Surrogate-model predictions

P6_3/mcm Hf5Si3(0001)/P6_3/mcm Sc5Ge3(0001) interface by ML-predicted r²SCAN+rVV10 => work of separation 3.8 J/m²
Fd-3m HfMo2(111) on Fm-3m Li2Te(110) by ML-predicted r²SCAN+rVV10 (remark: this method failed a lab check: work of separation) => work of separation 1.54 J/m²
Pnma Ru2Si(001)/Pnma TcP3(100) interface by ML-predicted r²SCAN+rVV10 (remark: this method failed a lab check: work of separation) => work of separation 2.92 J/m²
Pm-3m Cu3Au(110)/P-4m2 CdZnTe2(100) [zincblende (110)] interface by ML-predicted r²SCAN+rVV10 (remark: this method failed a lab check: work of separation) => work of separation 1.34 J/m²